Zn2BeO3 [P21/c, monoclinic], temperature: 300 by ML-r²SCAN => Tr(κL)/3 of the isotopically pure material at 300 K (BTE, r2SCAN functional) 10 W/(m·K)
SrDyAgTe3 [Pm], at 300 K by ML-r2SCAN+rVV10 => isotopically pure κph 1.0 W/(m·K)
Sc2PtAuSiSb [R3m, rhombohedral], at 300 K by ML-r²SCAN => isotopically pure κph 7 W/(m·K)
MnSb4O9 [P2/c] by ML-r²SCAN => Tr(κL)/3 of the isotopically pure material at 300 K (BTE, r2SCAN functional) 2.2 W/(m·K)
Cd3Ti2O7 [Cmc21, orthorhombic], at 300 K by ML-r²SCAN => isotopically pure κph 2.2 W/(m·K)
Au3Ge5P6 [I-43m, cubic] by ML-r2SCAN+rVV10 => Tr(κL)/3 of the isotopically pure material at 300 K (BTE, r2SCAN functional) 0.6 W/(m·K)
AlTaO4 [Cmmm, orthorhombic], temperature: 300 by ML-r²SCAN => Tr(κL)/3 of the isotopically pure material at 300 K (BTE, r2SCAN functional) 17 W/(m·K)
K2SiAs2 [Ibam, orthorhombic] by ML-r²SCAN => Tr(κL)/3 of the isotopically pure material at 300 K (BTE, r2SCAN functional) 1.7 W/(m·K)